Estimated by a model fitted to DFT

beta-Ga2O3 (C2/m), Mo on Ga's site next to Zr on Ga's site by estimated hybrid DFT (HSE06) -> E_bind for E_F at the CBM (energy cost of separating the pair) 0.08 eV
4H-SiC (P63mc), B on C's site next to Mg on C's site by ML-predicted hybrid DFT (HSE06) -> E_bind for B_C^{1-} + Mg_C^{2-} ⇌ (B_C–Mg_C)^{3-} (energy cost of separating the pair) -0.91 eV
monoclinic HfO2 (P2_1/c), substitutional Ni impurity at the Hf site complexed with a substitutional W impurity at the Hf site (Ni_Hf–W_Hf) by ML-predicted hybrid DFT (HSE06) -> E_bind for E_F at the CBM (energy cost of separating the pair) -0.56 eV
rutile GeO2 (P4_2/mnm), substitutional In impurity at the Ge site complexed with a substitutional Li impurity at the Ge site (In_Ge–Li_Ge) by estimated hybrid DFT (HSE06) -> E_bind for In_Ge^{1-} + Li_Ge^{0} ⇌ (In_Ge–Li_Ge)^{1-} (energy cost of separating the pair) 0.57 eV
monoclinic ZrO2 (P2_1/c), substitutional Al impurity at the Zr site complexed with a substitutional W impurity at the Zr site (Al_Zr–W_Zr) by ML-hybrid DFT (HSE06) -> E_bind for E_F at the CBM (energy cost of separating the pair) -0.07 eV
zinc-blende GaAs (F-43m), Mo on Ga's site next to Zn on Ga's site by estimated hybrid DFT (HSE06) -> E_bind for Mo_Ga^{1+} + Zn_Ga^{1-} ⇌ (Mo_Ga–Zn_Ga)^{0} (energy cost of separating the pair) 0.34 eV
diamond cubic Si (Fd-3m), vacancy complexed with the Cr interstitial (V_Si–Cr_i) by ML-estimated hybrid DFT (HSE06) -> E_bind for V_Si^{0} + Cr_i^{1+} ⇌ (V_Si–Cr_i)^{1+} (energy cost of separating the pair) 2 eV
bixbyite In2O3, substitutional P impurity at the O site complexed with interstitial O (P_O–O_i) by estimated hybrid DFT (HSE06) -> E_bind for Fermi level at the host's own trapped hole's level (energy cost of separating the pair) 0.56 eV
wurtzite AlN, substitutional Mg impurity at the Al site complexed with a substitutional Sn impurity at the Al site (Mg_Al–Sn_Al) by ML-estimated hybrid DFT (HSE06) -> E_bind for Mg_Al^{1-} + Sn_Al^{1+} ⇌ (Mg_Al–Sn_Al)^{0} (energy cost of separating the pair) 0.56 eV
InGaZnO4 (indium gallium zinc oxide) (P2/m), substitutional Sn impurity at the Ga site complexed with a substitutional Ta impurity at the Ga site (Sn_Ga–Ta_Ga), chemically ordered alloy by ML-estimated hybrid DFT (HSE06) -> E_bind for Sn_Ga^{1+} + Ta_Ga^{2+} + 2 e⁻ ⇌ (Sn_Ga–Ta_Ga)^{1+} (energy cost of separating the pair) -0.5 eV
h-BN (P63/mmc), C on B's site next to La on B's site by ML-predicted hybrid DFT (HSE06) -> E_bind for E_F at the VBM (energy cost of separating the pair) -0.17 eV
hexagonal GaN, substitutional Ba impurity at the Ga site complexed with a substitutional K impurity at the Ga site (Ba_Ga–K_Ga) by estimated hybrid DFT (HSE06) -> E_bind for Ba_Ga^{1-} + K_Ga^{2-} ⇌ (Ba_Ga–K_Ga)^{3-} (energy cost of separating the pair) -0.31 eV